Estimates from a network trained on simulations for possibly hypothetical materials (not simulated directly):

| compound | space group | system | theory | remark | result |
|---|---|---|---|---|---|
| Ca3 Ge1 O12 Rb6 U2 | C2/m | - | ML-r2SCAN+U | - | effective hole mass 22 m_e |
| Se in the Co matrix (T = 700 K) | - | - | ML-r2SCAN | - | Gibbs free energy of grain boundary segregation -0.8 eV |
| B2 Mg3 N3 Ni2 | I-42m | (102) face | ML-r2SCAN | - | ΔE_N* (r2SCAN) -0.1 eV |
| ScGa$_2$/SiGe(110) Schottky contact | - | - | ML-r2SCAN with HSE06 band edges | this method failed a lab check | n-type SBH 0.5 eV |
| Sr(111) on Nb2C(01−11) (anti-CdI2 structure) | - | - | ML-r2SCAN+rVV10 | this method failed a lab check | interfacial work of separation 1.7 J/m^2 |
| K1 Mo2 N12 Nb1 Sn6 | P6$_3$/mcm | - | ML-r2SCAN | - | κ$_L$ (avg., isotopically pure, 300 K, r2SCAN-BTE) 17 W m-1 K-1 |
| I-43d Cu15Si4(100) on P63mc CdSe(10-10) | - | - | ML-r2SCAN+rVV10 with HSE06 band edges | this method failed a lab check | n-type SBH 0.1 eV |
| Zr | P6/mmm | dilute Mn solute | ML-r2SCAN | - | solution enthalpy referenced to the pure solute element 0.4 eV |
| Ba3Zn8Al3 | Immm | - | ML-r2SCAN | - | shear modulus of elasticity 21 GPa |
| amorphous Fe37Zr29Bi19Ti15 oxide | - | - | ML-r2SCAN with HSE06's shift | a learned potential made the glass; this method failed a lab check | predicted Tauc band gap 3.8 eV |
| N2 Ta1 Ti2 | P-1 | neutral point defect $\mathrm{v_{N}}$, N-rich growth conditions | ML-r2SCAN | - | ΔE$_f$ 3.5 eV |
| fcc gold | - | dilute Co impurity | ML-r2SCAN | - | solution enthalpy referenced to the pure solute element 0.6 eV |
| Cd2 Zn1 Zr1 | P4/mmm | (111) face | ML-r2SCAN | - | surface energy γ 1.2 J/m^2 |
| In1 N5 Si1 Zr2 | Pnma | - | ML-r2SCAN | without LO-TO splitting | top zone-centre optical mode 902 1/cm |
| bilayer NbCoS$_4$ | - | - | ML-r2SCAN+rVV10 | this method failed a lab check | work of adhesion 0.35 J/m^2 |
| interface between Nb$_{0.8}$Zr$_{0.2}$O$_{2.4}$ and Ge | - | - | ML-r2SCAN with hybrid band edges | a learned potential made the glass; this method failed a lab check | conduction band discontinuity ΔE$_c$ (positive if higher in Nb$_{0.8}$Zr$_{0.2}$O$_{2.4}$) 1.2 eV |
| non-crystalline silicon zirconium oxynitride (Zr/(Si+Zr) = 0.39, N/(N+O) = 0.28) | - | - | ML-r2SCAN with HSE06's shift | a learned potential made the glass; this method failed a lab check | predicted Tauc band gap 4.0 eV |
| Hf1 Mo6 S8 | P1 | (3-11) face | ML-r2SCAN+rVV10 | - | surface energy γ 0.8 J/m^2 |
| AlTi$_4$N$_3$(0001)/BiOI(001) junction, coincidence cell 2 | - | - | ML-r2SCAN+rVV10 | this method failed a lab check | interfacial work of separation 1.2 J/m^2 |
| SnC6P2H18Cl4 | P21/c | (111) surface | ML-r2SCAN+rVV10 | - | surface energy γ 0.1 J/m^2 |
| ZrSi$_2$(001) contact on WSe$_2$(0001) | - | - | ML-r2SCAN+rVV10 with HSE06 band edges | this method failed a lab check | n-type SBH 0.6 eV |
| Al4 Ba3 O9 | P-1 | point defect $\mathrm{In_{Al}}$ | ML-HSE06 | further charges may be stable | E(-1/0) - E$_{VBM}$ 5.0 eV |
| face-centered cubic zinc metal | - | dilute Ca impurity | ML-r2SCAN | - | solution enthalpy referenced to the pure solute element 0.0 eV |
| non-crystalline Si$_{0.63}$La$_{0.28}$B$_{0.09}$O$_{1.81}$ | - | - | ML-r2SCAN+rVV10 | a learned potential made the glass | modulus of elasticity 65 GPa |